Estimated by a model fitted to DFT

We ran surrogate r2SCAN+rVV10 on hexagonal Mg(0001) on a face-centered cubic Ni(111) substrate and found that its work of separation is 2.93 J/m². We ran surrogate r2SCAN+rVV10 on orthorhombic SrH2(001) on a rhombohedral YOF(0001) substrate and found that its work of separation is 0.71 J/m². When the interface between Hf(0001) and zinc blende-type BN(110) is calculated with surrogate r2SCAN+rVV10 (remark: this method failed its lab check), the work of separation is 2.8 J/m². When Fm-3m Ag(110) on R-3m RbLuSe2(0001) is calculated with surrogate r2SCAN+rVV10 (remark: this method failed a lab check: work of separation), the work of separation is 0.34 J/m². We ran surrogate r2SCAN+rVV10 on cubic InP(111)B on a rhombohedral Sb2Te3(0001) substrate and found that its work of separation is 0.41 J/m². When the interface between Ce(001) and C54-type TiSi2(010) is calculated with surrogate r2SCAN+rVV10 (remark: this method has passed no lab check, and failed one on pairs that react), the work of separation is 2.82 J/m². We ran surrogate r2SCAN+rVV10 on orthorhombic Y4C5(110) on a tetragonal CoPt(001) substrate and found that its work of separation is 3.07 J/m². When Fm-3m Ir(111) on Pm-3m CsCl(110) is calculated with surrogate r2SCAN+rVV10 (remark: this method failed a lab check: work of separation), the work of separation is 0.66 J/m². When cubic LaH2(111) on an antiperovskite Ti3InN(111) substrate is calculated with surrogate r2SCAN+rVV10, the work of separation is 2 J/m². We ran surrogate r2SCAN+rVV10 on hexagonal AuSn(0001) on a cubic InP(111)A substrate (remark: this method failed a lab check: work of separation) and found that its work of separation is 1.77 J/m². We ran surrogate r2SCAN+rVV10 on cubic Ag2O(100) on a cubic RbBr(100) substrate and found that its work of separation is 0.81 J/m². We ran surrogate r2SCAN+rVV10 on hexagonal Zn(0001) on a trigonal Pd3P2S8(0001) substrate (remark: this method failed a lab check: work of separation) and found that its work of separation is 0.18 J/m². When hexagonal MoTe2(0001) on a matlockite-type PbBrF(001) substrate is calculated with surrogate r2SCAN+rVV10, the work of separation is 0.26 J/m². We ran surrogate r2SCAN+rVV10 on L12 ScRh3(100) on a hexagonal WS2(0001) substrate (remark: this method failed a lab check: work of separation) and found that its work of separation is 1.64 J/m². We ran surrogate r2SCAN+rVV10 on R32 Ni3S2(10-11) on I4/mcm W2B(001) and found that its work of separation is 3.9 J/m². We ran surrogate r2SCAN+rVV10 on monoclinic Ni3Sn4(001) on a tetragonal Ba2ZnN2(001) substrate (remark: this method failed a lab check: work of separation) and found that its work of separation is 1 J/m². We ran surrogate r2SCAN+rVV10 on tetragonal Sr3Ti2O7(001) on a trigonal SrZn2As2(10-11) substrate and found that its work of separation is 0.56 J/m². When monoclinic Ta2Se3(10-1) on a tetragonal HgCdTe2(001) [zincblende (100)] substrate is calculated with surrogate r2SCAN+rVV10 (remark: this method failed a lab check: work of separation), the work of separation is 0.31 J/m². When L21 Co2FeGa(100) on a cubic YP(100) substrate is calculated with surrogate r2SCAN+rVV10, the work of separation is 2.85 J/m². When α2-Ti3Al(10-10) on a L10 NbIr(101) substrate is calculated with surrogate r2SCAN+rVV10, the work of separation is 4.95 J/m². We ran surrogate r2SCAN+rVV10 on tetragonal Ni2B(101) on a trigonal SrZn2As2(10-11) substrate (remark: this method failed a lab check: work of separation) and found that its work of separation is 2.12 J/m². We ran surrogate r2SCAN+rVV10 on TiO2(101) (P4_2/mnm) on an orthorhombic AlO2H(100) substrate and found that its work of separation is 2.11 J/m². When P21212 Pd7Se4(010) on F-43m BeSe(110) is calculated with surrogate r2SCAN+rVV10 (remark: this method failed a lab check: work of separation), the work of separation is 1.01 J/m². When Pm-3m RbCaF3(100) on Cmcm La3TaO7(110) is calculated with surrogate r2SCAN+rVV10, the work of separation is 0.72 J/m².